# Output of a DFT surrogate (not simulated directly)

cubic RhSbSe (P213), H interstitial defect (H_i) by ML-r2SCAN with HSE06 band edges (remark: further charges may be stable) => charge-state transition level (+/0) referenced to the VBM 1.12 eV